Estimates for ideal, clean interfaces

According to ML-predicted r2SCAN+rVV10, SrTl (110) [Pm-3m] covered by Ca (100) [Fm-3m] has an interfacial work of separation of 1.13 J/m2.

At the ML-predicted r2SCAN+rVV10 level, BaPdS2 (110) [Cmcm] covered by ScRh3 (111) [Pm-3m] (remark: this method failed a lab check: work of separation) shows an interfacial work of separation of 1.85 J/m2.

According to ML-predicted r2SCAN+rVV10, CuInS2 (103) [I-42d] covered by Bi2SiO5 (110) [Cmc21] has an interfacial work of separation of 0.44 J/m2.

According to ML-predicted r2SCAN+rVV10, PdSi (011) [Pnma] covered by Al (111) [Fm-3m] has an interfacial work of separation of 1.94 J/m2.

At the ML-predicted r2SCAN+rVV10 level, Rb2HgO2 (101) [I4/mmm] covered by Co2Si (101) [Pnma] (remark: this method failed a lab check: work of separation) shows an interfacial work of separation of 0.49 J/m2.

At the ML-predicted r2SCAN+rVV10 level, NaF (100) [Fm-3m] covered by MgI2 (01-11) [P-3m1] shows an interfacial work of separation of 0.35 J/m2.

At the ML-predicted r2SCAN+rVV10 level, YCu5 (0001) [P6/mmm] covered by B13C2 (01-12) [R-3m] shows an interfacial work of separation of 4.05 J/m2.

At the ML-predicted r2SCAN+rVV10 level, SrTiN2 (001) [P4/nmm] covered by CdS (100) [F-43m] shows an interfacial work of separation of 0.91 J/m2.

According to ML-predicted r2SCAN+rVV10, Zr3Te (110) [I-4] covered by PrMg (110) [Pm-3m] has an interfacial work of separation of 2.29 J/m2.

At the ML-predicted r2SCAN+rVV10 level, ZrSi (010) [Cmcm] covered by FePt (101) [P4/mmm] shows an interfacial work of separation of 3.47 J/m2.

According to ML-predicted r2SCAN+rVV10, Ag2F (01-11) [P-3m1] covered by WC (10-11) [P-6m2] has an interfacial work of separation of 2.65 J/m2.

At the ML-predicted r2SCAN+rVV10 level, CuZn(110) on ZrO2(110) (polar orthorhombic hafnia structure) (remark: this method failed a lab check: a work of adhesion's change between two substrates) shows an interfacial work of separation of 1.27 J/m2.

At the ML-predicted r2SCAN+rVV10 level, P63/mmc Re(0001) on Pnma CuSbS2(001) (remark: this method failed a lab check: work of separation) shows an interfacial work of separation of 2.46 J/m2.

According to ML-predicted r2SCAN+rVV10, IrF3 (01-12) [R-3c] covered by ZnO (10-10) [P63mc] has an interfacial work of separation of 1.41 J/m2.

According to ML-predicted r2SCAN+rVV10, CoGa (110) [Pm-3m] covered by NiSb2 (010) [Pnnm] has an interfacial work of separation of 1.74 J/m2.

At the ML-predicted r2SCAN+rVV10 level, I4/mcm SrS2(100) on Pnma YCuS2(100) shows an interfacial work of separation of 1.23 J/m2.

At the ML-predicted r2SCAN+rVV10 level, Ge (110) [Fd-3m] covered by Hf5Si3 (10-10) [P63/mcm] (remark: this method failed a lab check: work of separation) shows an interfacial work of separation of 3.16 J/m2.

According to ML-predicted r2SCAN+rVV10, Pmmn Ag3Sn(001) on I4/mcm Ta2Ni(110) has an interfacial work of separation of 3.27 J/m2.

According to ML-predicted r2SCAN+rVV10, ScF3 (110) [Pm-3m] covered by AlInP2 (100) [P-4m2] [zincblende (110)] has an interfacial work of separation of 1.37 J/m2.

At the ML-predicted r2SCAN+rVV10 level, NiAl (110) on an anti-CdI2-structured Nb2C (01−11) substrate (remark: this method has passed no lab check, and failed one on pairs that react) shows an interfacial work of separation of 3.24 J/m2.

At the ML-predicted r2SCAN+rVV10 level, Nb2B3 (111) [Cmcm] covered by TaB (010) [Cmcm] shows an interfacial work of separation of 4.62 J/m2.

According to ML-predicted r2SCAN+rVV10, CuAu3 (111) [Pm-3m] covered by Mg (0001) [P63/mmc] has an interfacial work of separation of 2.41 J/m2.

According to ML-predicted r2SCAN+rVV10, Mg3NF3 (100) [Pm-3m] covered by LaSF (001) [P4/nmm] has an interfacial work of separation of 0.97 J/m2.

According to ML-predicted r2SCAN+rVV10, Cs (110) [Im-3m] covered by ZrN (100) [Fm-3m] has an interfacial work of separation of 0.33 J/m2.

At the ML-predicted r2SCAN+rVV10 level, TiN (001) on a Si3N4 (10−10) (β-silicon nitride type) substrate (remark: this method failed its lab check) shows an interfacial work of separation of 1.32 J/m2.

At the ML-predicted r2SCAN+rVV10 level, BaCl2 (001) [Pnma] covered by WN (10-10) [P-6m2] (remark: this method failed a lab check: work of separation) shows an interfacial work of separation of 0.34 J/m2.

At the ML-predicted r2SCAN+rVV10 level, Sr (111) on a CuAl2-structured Ta2Si (101) substrate (remark: this method has passed no lab check, and failed one on pairs that react) shows an interfacial work of separation of 1.78 J/m2.

At the ML-predicted r2SCAN+rVV10 level, P63/mmc PtSb(10-10) on P63/mmc C(0001) shows an interfacial work of separation of 0.3 J/m2.

According to ML-predicted r2SCAN+rVV10, NaYS2 (10-14) [R-3m] covered by AlInN2 (100) [Pmc21] [wurtzite (11-20)] has an interfacial work of separation of 1.89 J/m2.

According to ML-predicted r2SCAN+rVV10, HfSe2 (0001) [P-3m1] covered by NbIr3 (100) [Pm-3m] (remark: this method failed a lab check: work of separation) has an interfacial work of separation of 1.41 J/m2.

At the ML-predicted r2SCAN+rVV10 level, Sc(0001) on HfO2(100) (polar orthorhombic hafnia structure) (remark: this method failed a lab check: a work of adhesion's change between two substrates) shows an interfacial work of separation of 2.44 J/m2.

According to ML-predicted r2SCAN+rVV10, Cd (0001) on a TiSi-terminated Mn5Si3-structured Ti5Si3 (0001) substrate (remark: this method has passed no lab check, and failed one on pairs that react) has an interfacial work of separation of 1.78 J/m2.